Machine-learning estimates, not calculations

compound, method, remark, result
Ni(111) on top of Li₂O(110), ML-predicted r²SCAN+rVV10, this method failed a lab check: a work of adhesion's change between two substrates, separation work 1.37 J/m²
β-BaCu₄S₃(010)/hexagonal ZnO(101̄0) interface, ML-predicted r²SCAN+rVV10, -, ideal work of separation (W_sep) 0.78 J/m²